Task: estimate the ML-r2SCAN result for Cs6CaV2O8Te in P-3m1, No. 164.
Answer: effective mass of holes in the a–b plane 5.8 m0